Machine-learning estimates, not calculations

Q: What does surrogate DFT-HSE06 give for C_O–Cu_i in hexagonal La2O3?
A: The binding energy (positive if they attract) (C_O(+2) + Cu_i(+1) → C_O–Cu_i(+3)) is 0.46 eV.